At the ML-RPBE level, a (131) slab of AlGa6Zr [Cmmm] shows an adsorption energy of OH by RPBE of -0.73 eV.
At the ML-r2SCAN level, LaAsS3 [P2_1/m] shows a hole mass of 0.75 m_e.
At the ML-r²SCAN+rVV10 with HSE06 band edges level, the CaF2(111) (Fm-3m)/InP(110) (F-43m) interface shows a valence offset (film less substrate) of -5.02 eV.
At the ML-r²SCAN+rVV10 level, ordered RbSe0.25S0.75 [Cmmm] shows a hole mass of 3.4 m_e.
At the ML-r2SCAN level, InPtRuSc [Pmmm] shows an energy of formation of -0.76 eV per atom.
At the ML-r2SCAN level, a neutral vacancy on the zirconium sublattice in ZrPt7 [Cmcm] (zirconium chemical potential at its upper limit) shows a defect formation energy of 5.54 eV.
At the ML-r²SCAN+rVV10 level, In2AgPSe2 [I-4m2] (remark: without LO-TO splitting) shows a top optical phonon of 314 cm⁻¹.
At the ML-r2SCAN level, a (111) slab of Mg3Tb [Pm-3m] shows a work function of 3.70 eV.
According to ML-HSE06 + spin-orbit coupling, Si0.375Ge0.625/Si0.46875Ge0.4375Sn0.09375 on Ge(001) (remark: this method failed a lab check) has a hole barrier from the first layer into the second of 0.02 eV.
According to ML-r²SCAN+U, FrGe2Co2F9 [R3m] has an estimated band gap of 3.97 eV.
At the ML-HSE06 level, non-crystalline Se63Ga15Te14Sb8 (remark: a learned potential made the glass) shows an estimated gap without tail states of 1.54 eV.
According to ML-RPBE, a (010) slab of AuNi2Ca2 [Cmmm] has an adsorption energy of N by RPBE of 0.26 eV.
According to ML-r2SCAN, a (10-11) slab of NiRu [P-6m2] has a surface energy of 2.56 J/m².
At the ML-r2SCAN level, FeCuTeS [P3m1] shows a bulk modulus of 60 GPa.
According to an ML model of a dielectric-dependent hybrid + spin-orbit coupling, the PbZr0.25Ti0.75O3–LaScO3 heterointerface, pseudomorphic on PrScO3(001) (remark: this method failed a lab check) has an electron barrier from the first layer into the second of 2.77 eV.
At the ML-r2SCAN level, Cl in Al at 900 K shows a free energy of segregation to grain boundaries of -1.38 eV.